Approximate values from a learned model for known or invented materials (not calculations).

With ML-r2SCAN meta-GGA, we obtain for CaZn2Si2O7 [Pmn21] a c-axis hole effective mass of 4.7 m_0.

With ML-HSE06 hybrid DFT, we obtain for Li$_2$BiSbSe$_4$ [P2/m, #10] a predicted direct band gap with SOC of 0.89 eV.

With ML-r2SCAN+rVV10 and r2SCAN, we obtain for Lu(OH)$_2$Cl [P2$_1$/m, #11] a hole-polaron binding energy E$_b$ of 223 meV.

Calculations on Sr$_2$CuAu$_3$Sn$_4$ [P$\bar{4}$m2, #115] with ML-r2SCAN meta-GGA yield an E$_{form}$ (SOC) of -0.53 eV per atom.

Calculations on BaLaBiCuO6 [P1] with ML-r2SCAN+U and HSE06 yield a square of the largest thickness-shear coupling factor k of 2.6 %.

Calculations on NdEr$_2$Pa$_3$O$_{12}$ [C2/c, #15] with ML-r2SCAN meta-GGA yield a Pugh ratio (K/G) of 2.27.

Calculations on WNi4Be2Al [I4/mcm] with ML-r2SCAN meta-GGA yield a largest local moment of 0.324 μ_B.

Calculations on BaSrTcO$_5$ [Pnma, #62] with ML-r2SCAN meta-GGA yield a lattice vibrational free energy at 1000 K of -284 meV atom⁻¹.